Learned estimates of DFT results for possibly hypothetical materials (not calculations):

When AgCuAl$_2$O$_4$ (No. 187) is calculated with ML-HSE06 hybrid DFT, the predicted band-gap energy is 2.26 eV.